Machine-learning estimates for known or invented materials.

Task: estimate the ML-r²SCAN+U result for a neutral O monovacancy in V5Re3O20 (#1) (O-rich).
Answer: change of net moment 2.0 μB

Task: estimate the ML-r2SCAN result for a neutral Zr monovacancy in ZrAg4Sn (#216) (Zr-rich).
Answer: change of net moment 0.0 μB

Q: What does ML-r2SCAN give for a neutral O monovacancy in yttrium tungstate (#15) (O-rich)?
A: The change of net moment is 0.0 μB.

Q: What does ML-r²SCAN+rVV10 give for a neutral Sb monovacancy in GaIn3Sb4 (#215) (Sb-rich)?
A: The change of net moment is 0.7 μB.

Q: What does ML-r²SCAN+rVV10 give for a neutral Zn monovacancy in ZnCd3O4 (#215) (Zn-rich)?
A: The change of net moment is 0.8 μB.

Q: What does ML-r2SCAN give for a neutral Ca monovacancy in Sr3CaOsO6 (#167) (Ca-rich)?
A: The change of net moment is 1.0 μB.

Q: What does ML-r2SCAN give for a neutral Co vacancy in TiCo2Si (P21/c) (Co-rich)?
A: The change of net moment is 0.6 μB.

Task: estimate the ML-r²SCAN+U result for a neutral O vacancy in Hg2Zr6O13 (C2/m) (O-rich).
Answer: change of net moment 0.0 μB

Task: estimate the ML-r2SCAN result for a neutral C monovacancy in S6Co6C (#227) (C-rich).
Answer: change of net moment 0.0 μB

Task: estimate the ML-r2SCAN result for a neutral As monovacancy in Rb2ZrAs2 (#72) (As-rich).
Answer: change of net moment 0.9 μB

Task: estimate the ML-r2SCAN result for a neutral Mg monovacancy in magnesium heptaboride (#74) (Mg-rich).
Answer: change of net moment 0.0 μB

Task: estimate the ML-r2SCAN result for a neutral N monovacancy in LiBMoPdN2 (#8) (N-rich).
Answer: change of net moment 0.0 μB

Q: What does ML-r2SCAN give for a neutral Mn monovacancy in Mn11Sn8 (#62) (Mn-rich)?
A: The change of net moment is -3.2 μB.

Q: What does ML-r2SCAN give for a neutral Ca monovacancy in CaRe7O9 (#123) (Ca-rich)?
A: The change of net moment is 0.0 μB.

Task: estimate the ML-r2SCAN result for a neutral Si monovacancy in zinc metasilicate (#161) (Si-rich).
Answer: change of net moment 1.1 μB

Task: estimate the ML-r2SCAN result for a neutral Ru monovacancy in Ba4Ru3O10 (#64) (Ru-rich).
Answer: change of net moment 2.3 μB

Task: estimate the ML-r2SCAN result for a neutral O monovacancy in Ba3TiO5 (#129) (O-rich).
Answer: change of net moment 0.0 μB

Task: estimate the ML-r2SCAN result for a neutral Al monovacancy in V2Al3 (#164) (Al-rich).
Answer: change of net moment 0.0 μB

Q: What does ML-r2SCAN give for a neutral S vacancy in Ag2ZnZrS4 (I-42m) (S-rich)?
A: The change of net moment is 0.0 μB.

Q: What does ML-r2SCAN give for a neutral Ir monovacancy in SiIr (#38) (Ir-rich)?
A: The change of net moment is 0.0 μB.

Task: estimate the ML-r²SCAN+U result for a neutral Zr monovacancy in Zr2GeO6 (#136) (Zr-rich).
Answer: change of net moment 1.2 μB

Q: What does ML-r2SCAN give for a neutral O monovacancy in yttrium oxide (#114) (O-rich)?
A: The change of net moment is 0.0 μB.

Q: What does ML-r2SCAN give for a neutral La monovacancy in LaNbGe (#129) (La-rich)?
A: The change of net moment is -1.6 μB.

Q: What does ML-r2SCAN give for a neutral V vacancy in Ca2V2O7 (C2/m) (V-rich)?
A: The change of net moment is 1.0 μB.